Crystal & Symmetry & Method & Interband ε2 (1 eV) \\
\hline
Co$_6$In$_5$Mg & Cmmm & ML-r²SCAN & 25.2 \\
ZrCoPd$_6$ & P4/mmm & ML-r²SCAN & 30.9 \\
Y$_2$ZrPd$_9$ & P4/mmm & ML-r²SCAN & 3.36 \\
Sr$_2$Ba$_4$ZnSi$_3$ & P$\bar{4}$m2 & ML-r²SCAN & 13.5 \\
Ta$_{10}$Mn$_6$Cu$_3$Ni$_3$N$_{12}$ & Pmmm & ML-r²SCAN & 30.9 \\
Zn$_2$GaSi$_6$ & C2/m & ML-r²SCAN & 4.74 \\
Ca5NiIn4 & P4/mmm & ML-r²SCAN & 14.9 \\
La3RhGe3Si2 & P-62m & ML-r²SCAN & 30.3 \\